{"compound": "trigonal Tm2O2S(01-11)/monoclinic Y2SiO5(10-1) stack", "method": "ML-r²SCAN+rVV10 with HSE06 band edges", "remark": "4f levels left out", "CBO (Tm2O2S relative to Y2SiO5) [eV]": -0.6}
{"compound": "orthorhombic BaTiO3(010)/tetragonal CuGaS2(110) stack", "method": "ML-r²SCAN+rVV10 with HSE06 band edges", "CBO (BaTiO3 relative to CuGaS2) [eV]": -1.4}
{"compound": "hexagonal BeO(10-10)/orthorhombic ZnGeN2(100) stack", "method": "ML-r²SCAN+rVV10 with HSE06 band edges", "CBO (BeO relative to ZnGeN2) [eV]": 4.3}
{"compound": "Pca21 HfO2(210) on Fd-3m Ge(100), fit 2", "method": "ML-r²SCAN+rVV10 with HSE06 band edges", "CBO (HfO2 relative to Ge) [eV]": 1.3}